According to ML-DFT (r2SCAN), Sc2Pd3Si5 [Ibam] has a CIE L* of 77.
At the ML-DFT (r2SCAN) level, KAu2In3 [P6/mmm] shows a CIE L* of 88.
At the ML-DFT (r2SCAN) level, Pt2RhZnN [P4/mmm, #123] shows a CIE L* of 79.
At the ML-DFT (r2SCAN) level, HfFe4Ge2 [P4_2/mnm, #136] shows a CIE L* of 78.
At the ML-DFT (r2SCAN) level, Lu6Mn23Si5Ir3 [Fm-3m] shows a CIE L* of 77.
According to ML-DFT (r2SCAN), Ca2PtAg [Fm-3m] has a CIE L* of 85.
At the ML-DFT (r2SCAN) level, MnTi8Rh3 [P3m1, #156] shows a CIE L* of 80.
According to ML-DFT (r2SCAN), Zr3Ge2P4PtRh2 [P4/nmm] has a CIE L* of 78.
At the ML-DFT (r2SCAN) level, Ca6Mg3Si9Ir8Rh4 [P-4m2, #115] shows a CIE L* of 78.
At the ML-r2SCAN+rVV10 level, La12Y18Si10Sn5Te9Se6 [P4mm, #99] shows a CIE L* of 67.
At the ML-DFT (r2SCAN) level, ScPt2Cu [P4/mmm, #123] shows a CIE L* of 83.
According to ML-DFT (r2SCAN), Ag6Hf5 [P1, #1] has a CIE L* of 81.
At the ML-DFT (r2SCAN) level, Hf7Ta6Al7V8W8 [P4mm, #99] shows a CIE L* of 78.
According to ML-DFT (r2SCAN), AuVSe [C2/m, #12] has a CIE L* of 72.
According to ML-DFT (r2SCAN), CaHf3InAg [Pnma, #62] has a CIE L* of 78.
According to ML-r2SCAN+rVV10, CuSn2SeS3 [R-3m, #166] has a CIE L* of 62.